Machine-learning estimates, not calculations

{"formula": "P-62m TaN(10-11) on Pm-3n Nb3Sn(100)", "xc": "surrogate r2SCAN+rVV10", "work of separation [J/m²]": 3.59}
{"formula": "Pnnm RuSb2(010) on Pm-3m Ca3SnO(110)", "xc": "surrogate r2SCAN+rVV10", "work of separation [J/m²]": 1.35}